Estimated by a model fitted to DFT

Formula; Space group; Case; Method; Remark; Result
4H-SiC; -; Te on C's site next to a vacancy of C; ML-estimated HSE06; shallow levels aren't counted; ε(+3/+2) referenced to the valence band edge 0.54 eV
monoclinic HfO2; P21/c; Mo on Hf's site next to Sn on Hf's site; ML-HSE06; shallow levels aren't counted; +1/0 level, VBM-referenced 3.28 eV